# ML estimates (not first-principles results)

formula; symmetry; functional; double refraction for 589 nm light
indium gallium iodide In2GaI3; Immm; ML-r2SCAN+rVV10 shifted to the HSE06 gap; 0.047
monazite O4PPr; -; ML-r2SCAN shifted to the HSE06 gap; 0.048
YCrTeO6; P-31c; ML-r2SCAN+U shifted to the HSE06 gap; 0.092
Ba2PbUO6; Fm-3m; ML-r2SCAN shifted to the HSE06 gap; 0.0098
At4HgK4; I4/m; ML-r2SCAN shifted to the HSE06 gap + SOC; 0.029
sodium manganese fluoride NaMnF5; Pmmn; ML-r2SCAN+U shifted to the HSE06 gap; 0.078
gold aluminum sulfide AuAlS2; P63/mmc; ML-r2SCAN shifted to the HSE06 gap; 0.39
CsRbS2Te; P21/m; ML-r2SCAN shifted to the HSE06 gap + SOC; 1.10
sodium beryllium telluride Na2BeTe2; Ibam; ML-r2SCAN+rVV10 shifted to the HSE06 gap; 0.113
CsInO8S2; C2/m; ML-r2SCAN shifted to the HSE06 gap; 0.0186
Cl7GaMo2O2; Pmmn; ML-r2SCAN+U+rVV10 shifted to the HSE06 gap; 0.185
Au2B2K2S13Sb2; R-3c; ML-r2SCAN+rVV10 shifted to the HSE06 gap; 0.39
B18H14Se; C2/c; ML-r2SCAN+rVV10 shifted to the HSE06 gap; 0.131
CrMnO6Se; P21212; ML-r2SCAN shifted to the HSE06 gap; 0.202
indium barium iodide In4BaI4; I4/m; ML-r2SCAN shifted to the HSE06 gap + SOC; 0.32
Ba24S35Se5Ti8; I4/mcm; ML-r2SCAN+rVV10 shifted to the HSE06 gap; 0.039
Rb3LiH4; Cmmm; ML-r2SCAN shifted to the HSE06 gap; 0.0062
AgCu2O4P; P4/n; ML-r2SCAN+rVV10 shifted to the HSE06 gap; 0.109
Au2GeS3; Cmc21; ML-r2SCAN+rVV10 shifted to the HSE06 gap; 0.33
C6H10Cl4CuN8; P21/c; ML-r2SCAN+rVV10 shifted to the HSE06 gap; 0.247
NaPbInCl6; P-31c; ML-r2SCAN+rVV10 shifted to the HSE06 gap; 0.0099
strontium silver scandium selenide SrAgScSe3; Pnma; ML-r2SCAN shifted to the HSE06 gap; 0.148
Ca2MnO2Br2; C2/m; ML-r2SCAN+rVV10 shifted to the HSE06 gap; 0.059
rubidium silver tin bromide RbAgSnBr6; P312; ML-r2SCAN+rVV10 shifted to the HSE06 gap; 0.044